Surrogate-model predictions

formula; theory; W_sep [J/m²]
I4/mmm Pt2Si(100) on Im-3m Na(111); surrogate r2SCAN+rVV10; 1.9